Neural-network predictions for materials that may not exist (not simulated directly)

Calculations on monoclinic K3NaSr3Li2Cl12 (P21/m) with ML-r2SCAN+rVV10 yield a me* (DOS) of 0.47 m_e.